The numbers that follow are not calculations or measurements: all are machine-learned estimates of what the specified method would give. Some random noise has been added.

ML-r2SCAN puts the relaxed work of separation for calcium hexaboride-type YB6(111) covered first with 11.2 O atoms per square nanometre and then with CuAu(101) (remark: not checked against measurements) at 0.05 J/m2.
The short answer is that the ML-r2SCAN interface segregation energy (referenced to the dopant inside the semiconductor, negative if the best interface site attracts it) for one C atom in place of a host Si atom at the buried interface of amorphous Hf0.7Al0.3O1.59N0.18-covered SiGe(001) (remark: an idealized interface; a learned potential made the glass) is -0.8 eV.
The ML-r2SCAN number for the dopant segregation energy (positive if the dopant prefers the semiconductor interior to every interface site) of Mg on SiGe(110) with a single Sb atom replacing Si at the interface (remark: an idealized interface) is -1.34 eV.
For a pair of adjacent defects in SiGe (F-43m) comprising an interstitial Al atom and the Pd_Ge substitutional defect, the binding energy (cost of moving the two defects far apart, all species neutral) expected from ML-HSE06 is 2.6 eV.
The entry for the Ta_i defect at the interface of Pt on SiGe(110) (remark: an idealized interface) records the ML-r2SCAN solute segregation energy (energy with the dopant at its preferred interface site less that with it in the semiconductor) as about -2.9 eV.
In the ML-HSE06 description of the Nb interstitial attached to the Zn4V cluster in Si (Fd-3m), the incremental binding energy (separate cluster and interstitial minus the combined complex, all neutral) is 2.2 eV.
ML-r2SCAN | the Zr interstitial at the CoSi/Si(110) interface (remark: an idealized interface) | segregation energy (energy change on moving the dopant from inside the semiconductor to its most stable interface site) | -3.55 eV
For Na(110) bonded to corundum-type Al2O3(0001) with 6.1 S atoms per square nanometre in between (remark: this method failed a lab check: a work of adhesion's change between two substrates), the relaxed adhesion energy (work per area to split the interface, minimized over which surface keeps the impurity) at the ML-r2SCAN+rVV10 level of theory is 1.8 J/m².
In ML-HSE06, the stepwise interstitial binding energy associated with the Te3V complex in germanium after capturing the Zn_i defect (remark: all defects neutral) is about 2.15 eV.
The film-substrate work of separation (including relaxation, with the impurity remaining on the surface where it is more stable) obtained with ML-r2SCAN for ZrO2(210) (polar orthorhombic hafnia structure) coated with Nb(110), with 1/4 ML of Si at the boundary (remark: not checked against measurements) is 1.4 J/m².
As for N-ended ε-Fe2N-type Ta2N(11-21) covered first with 2.9 atoms/nm² of C and then with Mo(110) (remark: not checked against measurements), the relaxed adhesion energy (work per area to split the interface, minimized over which surface keeps the impurity) with ML-r2SCAN comes out at about 3.3 J/m².
Question: For an interstitial Sc atom at the junction of Zn and Si(001) (remark: an idealized interface), what is the interfacial segregation energy in ML-r2SCAN? Answer: about -2.53 eV.
The ML-r2SCAN result for the segregation energy (energy change on moving the dopant from inside the semiconductor to its most stable interface site) of an extra F atom between lattice sites at the interface between Zr2Si (relaxed from COD 2310931) and Ge(111) (remark: an idealized interface) is -2.95 eV.
[ML-r2SCAN] The segregation energy for Ga substituting for Ge at an interface site in the La/Ge(001) stack (remark: an idealized interface) is -0.8 eV.
With the ML-HSE06 functional, the neutral binding energy (referenced to the two isolated neutral defects, positive if pairing is favoured) for a defect pair in SiGe, ordered as zinc blende (the real alloy is random) with a single O atom replacing Ge next to W occupying one Ge site works out to about 1.2 eV.
The ML-HSE06 binding energy (neutral pair relative to its separate neutral parts, positive if bound) for the nearest-neighbour pair of a substitutional Sr atom and H on the Ge sublattice in Ge (Fd-3m) is 2.89 eV.
The ML-HSE06 number for the association energy (energy released on pairing, with all species neutral) of an interstitial Sc atom directly beside vanadium on the Ca sublattice in fluorite CaF2 is 0.7 eV.
Going by ML-HSE06, the defect binding energy (pair and separate parts all uncharged, positive means bound) for one Pt atom in an interstitial position trapped at the V_Se defect in zinc-blende ZnSe should be about 4.1 eV.
